Crystal & Symmetry & Functional & Conduction-band density-of-states effective mass [m₀] \\
\hline
DySc(PO$_4$)$_2$ & P1 & ML-r2SCAN+U & 13 \\
TmSbO$_4$ & P$\bar{1}$ & ML-r2SCAN & 0.4 \\
PbK₂RbCl₅ & Immm & ML-r2SCAN+rVV10 & 2.2 \\
lithium dihydrogen arsenate & P3$_2$ & ML-r2SCAN & 0.6 \\
K$_6$CuTi$_2$O$_8$ & P$\bar{1}$ & ML-r2SCAN & 16 \\
Tl$_2$PbCd$_2$Se$_4$ & C2/m & ML-r2SCAN+rVV10 & 0.4 \\
Rb5InO4 & C2/m & ML-r2SCAN & 0.4 \\
MgPb$_3$C$_7$N$_{12}$ & P4$_2$/mcm & ML-r2SCAN+rVV10 & 1.6 \\
Sr₂Ca₂NbVH₁₂ & Fm-3m, #225 & ML-r2SCAN & 1.9 \\
Gd$_4$Sb$_4$O$_{11}$ & Pm & ML-r2SCAN & 1.1 \\
NaMgO$_2$ & P4/mbm & ML-r2SCAN & 1.3 \\
SrCrYRuO$_6$ & Pc & ML-r2SCAN & 6 \\
S$_{11}$H$_9$F$_2$IO$_2$ & P$\bar{1}$ & ML-r2SCAN+rVV10 & 5 \\
C9H25FOPbSi2 & P-1 & ML-r2SCAN+rVV10 & 3 \\
SrSc$_2$F$_8$ & C2/m & ML-r2SCAN & 9 \\
Mg$_7$F$_{18}$ & P$\bar{1}$ & ML-r2SCAN+U & 17 \\
RbGdSb$_4$O$_{12}$ & P2$_1$/c & ML-r2SCAN & 0.4 \\
K2Mo4O13 & P-1 & ML-r2SCAN & 11 \\
Mg$_2$GaTaO$_6$ & Pnn2 & ML-r2SCAN & 2.1 \\
Pb4HfSn2TeO13 & P21 & ML-r2SCAN & 0.5 \\
Li$_3$Ca$_3$Sn$_2$Au$_3$F$_{26}$ & P$\bar{4}$2m & ML-r2SCAN & 8 \\
C$_6$H$_9$BrN$_4$O$_5$ & P$\bar{1}$ & ML-r2SCAN+rVV10 & 8 \\
Y2P4O15 & P21 & ML-r2SCAN+U & 13 \\
NaTa(ScO$_3$)$_2$ & R$\bar{3}$ & ML-r2SCAN & 7 \\